# Output of a DFT surrogate for possibly hypothetical materials (not calculations)

Compound, Symmetry, Theory, Bulk modulus B_0 [GPa]
rhombohedral In4Sb10Te5Pb2, R-3m, ML-DFT (r2SCAN), 36